Surrogate-model predictions

Ta-terminated TaB₂ (0001)/Al (111) interface
functional: ML-r2SCAN+rVV10
remark: this method has passed no lab check, and failed one on pairs that react
work of separation: 4.1 J/m²

Ge (111) [Fd3̄m] grown on SrWO₄ (112) [I4₁/a]
functional: ML-r2SCAN+rVV10
work of separation: 0.79 J/m²